Surrogate-model predictions

According to ML-predicted r2SCAN+rVV10, a P6/mmm TaB<sub>2</sub>(0001)/Fm-3m Co<sub>2</sub>FeAl(110) stack has a work of separation (WoS) of 5.01 J/m^2.
According to ML-predicted r2SCAN+rVV10, P-3m1 Sb2Te(0001) on Im-3m K(110) has a work of separation (WoS) of 0.79 J/m^2.
At the ML-predicted r2SCAN+rVV10 level, a Pm-3m MgAg(110)/P6<sub>3</sub>/m Ti<sub>3</sub>Se<sub>4</sub>(10-10) stack shows a work of separation (WoS) of 1.06 J/m^2.
At the ML-predicted r2SCAN+rVV10 level, a C2/m TiO(201)/Pnma LaInO<sub>3</sub>(100) stack (remark: this method failed a lab check: work of separation) shows a work of separation (WoS) of 2.51 J/m^2.
At the ML-predicted r2SCAN+rVV10 level, a P-3m1 Ta<sub>2</sub>C(0001)/Pnma Co<sub>2</sub>Si(001) stack shows a work of separation (WoS) of 4.95 J/m^2.
At the ML-predicted r2SCAN+rVV10 level, a Pm-3m LuMg(100)/Pm-3m MgPd(100) stack shows a work of separation (WoS) of 3.74 J/m^2.
At the ML-predicted r2SCAN+rVV10 level, a P4/mmm MnPd(110)/Pm-3m TiIr<sub>3</sub>(110) stack shows a work of separation (WoS) of 4.23 J/m^2.
According to ML-predicted r2SCAN+rVV10, a Fm-3m NdTe(100)/P6<sub>3</sub>/mmc Ti(10-10) stack has a work of separation (WoS) of 2.23 J/m^2.